Throughout this document, values are a machine-learned model's estimates of what the named functional would produce, not calculations or measurements. Some random noise has been added.

When the complex formed by a manganese-for-silicon substitution and an iron-for-germanium substitution in zinc blende Si0.5Ge0.5 (atomically ordered alloy) is treated with ML-HSE06, the pairing energy (isolated defects minus complex) for neutral defects is 1.49 eV.
The ML-HSE06 number for the binding energy (positive if they attract) (between neutral defects) of Cr on Si's site next to Ge on Si's site in diamond cubic Si (Fd-3m) is 0.14 eV.
For a system consisting of Pt on Ge's site next to interstitial Na in zinc-blende SiGe (F-43m, an ordered alloy), the ML-HSE06 binding energy (positive if they attract) (between neutral defects) is about 1.36 eV.
The segregation energy (negative when the best interface site is more stable than a site inside the semiconductor) for the ZrGe₂/Ge(100) interface with the tungsten interstitial (remark: an idealized interface), according to ML-r2SCAN, is -4.39 eV.
For a system consisting of NiAl(110) on Y-terminated aluminium diboride-structured YB₂(0001) with 8.5e14 boron atoms per square centimetre where the two meet (remark: not checked against measurements), the ML-r2SCAN work of separation (relaxed separated slabs minus the joined interface, per unit area, with the impurity on its preferred side) is 2.71 J/m2.
The predicted interfacial segregation energy for the zinc interstitial sitting between the Mg film and the Si(111) surface (remark: an idealized interface), using ML-r2SCAN, is about -2.41 eV.
Result for NiAl(110) on B-terminated aluminium diboride-structured YB₂(0001) with a sheet density of 3.2e14 oxygen atoms per cm² where the two meet (remark: not checked against measurements), ML-r2SCAN level, interfacial work of separation (both surfaces relaxed, impurity retained by the one that binds it more strongly): 3.1 J/m2.
System: one lithium atom in an interstitial position at the plane of contact between BaSi and Si(100) (remark: an idealized interface); functional: ML-r2SCAN; segregation energy per atom (most stable interface position minus a position inside the semiconductor): -0.74 eV.
The ML-HSE06 prediction for the binding energy (positive if they attract) (between neutral defects) of the platinum-iron pair (Pt<sub>i</sub>–Fe<sub>i</sub>) in diamond cubic silicon is 1.5 eV.
ML-r²SCAN+rVV10 puts the impurity-modified work of separation for In(101) bonded to ζ-Fe2N-structured Mo₂C(111) with chlorine at 1.20 monolayer coverage in between (remark: this method has passed no lab check, and failed one on pairs that react) at 1.5 J/m2.
As for the dopant-decorated vacancy GaC3V in diamond-cubic Ge, the total binding energy (energy released on assembling the neutral cluster from isolated neutral defects) with ML-HSE06 comes out at 1.2 eV.
Evaluating the interfacial segregation energy for carbon on the Si sublattice at the interface of Ca₂N on Si(111) (remark: an idealized interface) with ML-r2SCAN gives -0.6 eV.
